{"compound": "monoclinic Al1 Mg3 Zn1", "space_group": "C2/m, monoclinic", "method": "ML-DFT (r2SCAN)", "small-sphere absorption in water over the 400–700 nm range [μm²/μm³]": 6.1}
{"compound": "cubic Au6 La9 Ru3 Sc2 Y2", "space_group": "Pm-3, cubic", "method": "ML-DFT (r2SCAN)", "cohesion energy [eV per atom]": 4.8}
{"compound": "tetragonal Ga2 Rh1 Sn1 Sr1", "space_group": "I-4m2, tetragonal", "method": "ML-DFT (r2SCAN)", "small-sphere absorption in water over the 700–1350 nm range [μm²/μm³]": 7.3}
{"compound": "Ba11GeSe3N4", "space_group": "Pmn21", "method": "ML-r²SCAN+rVV10", "widest gap in the phonon density of states [cm-1]": 39}
{"compound": "tetragonal Ga4 La2 Ni3 Zn1", "space_group": "P-4m2, tetragonal", "method": "ML-DFT (r2SCAN)", "daylight transmission at 10 nm thickness [%]": 31}
{"compound": "tetragonal Bi1 La5 Sb4", "space_group": "I4/m, tetragonal", "method": "ML-r²SCAN+rVV10", "inverse volume compressibility [GPa]": 57}
{"compound": "CaMn7CuAs7O23", "space_group": "C2/c", "method": "ML-hybrid DFT (HSE06)", "estimated fundamental gap including spin–orbit effects [eV]": 2.8}
{"compound": "tetragonal Br4 Cs5 H1", "space_group": "I4/mmm, tetragonal", "method": "ML-r²SCAN + spin-orbit coupling", "spin splitting of the valence band [meV]": 0.0}
{"compound": "monoclinic Cu4 Li1 O3", "space_group": "C2/c, monoclinic", "method": "ML-DFT (r2SCAN)", "magnetic moment [μ_B/atom]": 0.00}
{"compound": "tetragonal Cs1 In1 Po2", "space_group": "I4/mcm, tetragonal", "method": "ML-r²SCAN+rVV10 shifted to the HSE06 gap", "ordinary index n_o at 589 nm (E ⊥ c)": 3.4}
{"compound": "MoSi-ended Mo5Si3(110) (W5Si3 type) covered by Bi(0001)", "method": "ML-r²SCAN+rVV10", "remark": "this method failed a lab check", "interfacial work of adhesion (bounded above by 2γ of the metal) [J/m^2]": 0.6}
{"compound": "trirutile-type magnesium tantalate", "method": "ML-DFT (r2SCAN)", "effective mass of electrons in the (001) plane [m₀]": 3}
{"compound": "amorphous Zn48Sn44Ni8 oxide", "method": "ML-r²SCAN+rVV10", "remark": "a learned potential made the glass", "mean bond length [angstrom]": 2.04}
{"compound": "tetragonal Ga2 La1 Mg6", "space_group": "P4/mmm, tetragonal", "method": "ML-DFT (r2SCAN)", "inverse volume compressibility [GPa]": 50}
{"compound": "monoclinic B2 Be1 Na2 O5", "space_group": "C2/c, monoclinic", "method": "ML-DFT (r2SCAN)", "polaron mass for electrons [m₀]": 1.0}
{"compound": "monoclinic Al1 Cu1 Sc1 Sr1", "space_group": "P2/m, monoclinic", "method": "ML-DFT (r2SCAN)", "average interband contribution to Im(ε) in the 800–2500 nm range": 30}